Output of a DFT surrogate

When AgAu6Co3In2 (No. 225) is calculated with ML-DFT (r2SCAN), the estimated band-gap energy is 0.00 eV.